Machine-learning estimates, not calculations

ML-estimated r2SCAN+rVV10 gives P4₂/mnm SnO₂(100) with a Fm3̄m TmN(100) overlayer a work of separation (WoS) of 1.09 J m⁻².
ML-estimated r2SCAN+rVV10 predicts that Cmcm ZrSi2(021) on Fd-3m Ge(110) (remark: this method failed a lab check: work of separation) has a work of separation (WoS) of 1.83 J m⁻².
ML-estimated r2SCAN+rVV10 gives Pm3̄m VIr₃(111) with an I4/mcm W₅Si₃(101) overlayer a work of separation (WoS) of 5.1 J m⁻².
ML-estimated r2SCAN+rVV10 predicts that Cccm SrGa₂Te₄(110) with a Pm3̄n V₃Sb(111) overlayer (remark: this method failed a lab check: work of separation) has a work of separation (WoS) of 2.55 J m⁻².
ML-estimated r2SCAN+rVV10 predicts that I4̄2d CuAlS₂(110) with a Pm3̄m VIr₃(100) overlayer (remark: this method failed a lab check: work of separation) has a work of separation (WoS) of 2.53 J m⁻².
ML-estimated r2SCAN+rVV10 predicts that I4/mmm In(101) with a Cmcm TaB(111) overlayer has a work of separation (WoS) of 2.34 J m⁻².
ML-estimated r2SCAN+rVV10 predicts that P3̄m1 Ta₂C(011̄1) with a Fm3̄m TiN(100) overlayer has a work of separation (WoS) of 2.78 J m⁻².
ML-estimated r2SCAN+rVV10 predicts that P-31c Ti3O(0001) on P63/mmc Cr2AlC(0001) has a work of separation (WoS) of 5.82 J m⁻².
ML-estimated r2SCAN+rVV10 predicts that I4₁/amd YSi₂(101) with a Cmcm ScGe(001) overlayer has a work of separation (WoS) of 1.67 J m⁻².
ML-estimated r2SCAN+rVV10 gives F4̄3m GaN(110) with a Fm3̄m Co(100) overlayer (remark: this method failed a lab check: work of separation) a work of separation (WoS) of 2.38 J m⁻².
ML-estimated r2SCAN+rVV10 gives P6/mmm YB₂(101̄0) with a Fm3̄m Pb(100) overlayer a work of separation (WoS) of 2 J m⁻².
ML-estimated r2SCAN+rVV10 gives Pnma CsPbBr₃(010) with a Pnma CaZrO₃(001) overlayer a work of separation (WoS) of 0.71 J m⁻².
ML-estimated r2SCAN+rVV10 predicts that the MoSi₂(101) (molybdenum disilicide type)–Ce(111) interface (remark: this method has passed no lab check, and failed one on pairs that react) has an interfacial cleavage energy of 3.28 J m⁻².
ML-estimated r2SCAN+rVV10 predicts that Fm3̄m LiF(100) with an I4/mmm K₂UO₄(001) overlayer has a work of separation (WoS) of 0.33 J m⁻².
ML-estimated r2SCAN+rVV10 predicts that R3̄m BaSiF₆(112̄0) with a P6₃/mmc Ru(0001) overlayer (remark: this method failed a lab check: work of separation) has a work of separation (WoS) of 0.41 J m⁻².
ML-estimated r2SCAN+rVV10 predicts that the TiSi₂(111) (C49 structure)–Cu(001) interface (remark: this method has passed no lab check, and failed one on pairs that react) has an interfacial cleavage energy of 2.88 J m⁻².